Surrogate-model predictions for known or invented materials

We ran ML-BEEF-vdW, on RPBE's structures on the (0 0 1) surface of BaSrZr4Al2Pt2 in I4/mmm and found that its E_ads(H) from BEEF-vdW is -0.2 eV.
When the (1 1 2) surface of Pt2Fe10AgBi11 in P-4m2 is calculated with ML-DFT (r2SCAN), the adsorption energy E_ads of H at the r2SCAN level is -0.3 eV.
We ran an ML model of the study of adsorption in HSE06 (starting from r2SCAN's structures) on the (1 5 1) surface of Ni2Ge3O8 in C2/m and found that its H adsorption energy (HSE06) is 0.2 eV.
When the (11-21) surface of ScMgIn in P-62m is calculated with an ML model of the study of adsorption in HSE06+D4 (starting from r2SCAN's structures), the fluorine adsorption energy E_ads at the HSE06-D4 level is -3.0 eV.